Compound	Theory	Remark	Interface separation energy [J/m2]
Zr2Ni(110) [I4/mcm]/ZnAl2O4(110) [Fd-3m] stack	ML-r²SCAN+rVV10	this method failed a lab check	2.86